Estimates for ideal, clean interfaces

Calculations on a HfGe2(021) (Cmcm)/Te3SeO8(001) (P-1) stack with surrogate r2SCAN+rVV10 (remark: this method failed a lab check: work of separation) yield an ideal work of separation of 0.4 J/m2. With surrogate r2SCAN+rVV10, we obtain for an YAg(111) (Pm-3m)/AlP(111)A (F-43m) stack (remark: this method failed a lab check: work of separation) an ideal work of separation of 2.2 J/m2. With surrogate r2SCAN+rVV10, we obtain for I-42d CuPN2(100) on C2/m Ga4GeO8(20-1) an ideal work of separation of 0.9 J/m2. With surrogate r2SCAN+rVV10, we obtain for P6/mmm AlB2(10-11) on R-3m NaRhO2(0001) (remark: this method failed a lab check: work of separation) an ideal work of separation of 0.8 J/m2.